β-(AlxGa1−x)2O3 (x = 0.375)/β-(AlxIn1−x)2O3 (x = 0.75) heterostructure grown on β-Al0.5In0.25Ga1.25O3(010)
functional: an ML model of a dielectric-dependent hybrid + SOC
remark: this method failed a lab check
valence band offset (first layer relative to the second layer): 0.28 eV

β-Al0.25In0.25Ga1.5O3/β-(AlxGa1−x)2O3 (x = 0.625) heterostructure grown on β-Al0.25Ga1.75O3(−201)
functional: an ML model of a dielectric-dependent hybrid + SOC
remark: this method failed a lab check
valence band offset (first layer relative to the second layer): 0.42 eV

Sr0.5Pb0.5Zr0.75Ti0.25O3/LaAlxSc1−xO3 (x = 0.75) heterostructure grown on KTaO3(001)
functional: an ML model of a dielectric-dependent hybrid + SOC
remark: this method failed a lab check
valence band offset (first layer relative to the second layer): 0.92 eV

YScO3/Sr0.5Pb0.5Zr0.75Sn0.25O3 heterostructure grown on SrSnO3(001)
functional: an ML model of a dielectric-dependent hybrid + SOC
remark: this method failed a lab check
valence band offset (first layer relative to the second layer): -0.58 eV

SrZr0.75Hf0.25O3/BaZrO3 on PbZr0.25Sn0.75O3(001)
functional: an ML model of a dielectric-dependent hybrid + SOC
remark: this method failed a lab check
valence band offset (first layer relative to the second layer): -0.12 eV

β-Ga2O3/β-(AlxIn1−x)2O3 (x = 0.75) heterostructure grown on β-AlIn0.25Ga0.75O3(−201)
functional: an ML model of a dielectric-dependent hybrid + SOC
remark: this method failed a lab check
valence band offset (first layer relative to the second layer): 0.02 eV

Ba0.5Pb0.5Zr0.5Hf0.5O3/PbHfxTi1−xO3 (x = 0.5) heterostructure grown on LaScO3(001)
functional: an ML model of a dielectric-dependent hybrid + SOC
remark: this method failed a lab check
valence band offset (first layer relative to the second layer): -0.37 eV

β-(InxGa1−x)2O3 (x = 0.25)/β-AlGaO3 heterostructure grown on β-Ga2O3(010)
functional: an ML model of a dielectric-dependent hybrid + SOC
remark: this method failed a lab check
valence band offset (first layer relative to the second layer): 0.04 eV

PbZrO3/Ba0.5Sr0.5ZrO3 on YLuO3(001)
functional: an ML model of a dielectric-dependent hybrid + SOC
remark: this method failed a lab check
valence band offset (first layer relative to the second layer): 1.23 eV

AgNbO3/KxAg1−xTaO3 (x = 0.5) heterostructure grown on KTa0.75Nb0.25O3(001)
functional: an ML model of a dielectric-dependent hybrid + SOC
remark: this method failed a lab check
valence band offset (first layer relative to the second layer): 0.59 eV

LaScO3/KxNa1−xNbO3 (x = 0.5) heterostructure grown on Sr0.5Pb0.5Hf0.5Sn0.5O3(001)
functional: an ML model of a dielectric-dependent hybrid + SOC
remark: this method failed a lab check
valence band offset (first layer relative to the second layer): -0.31 eV

CaxPb1−xHfO3 (x = 0.5)/BaZrO3 heterostructure grown on BaHf0.75Ti0.25O3(001)
functional: an ML model of a dielectric-dependent hybrid + SOC
remark: this method failed a lab check
valence band offset (first layer relative to the second layer): 1.26 eV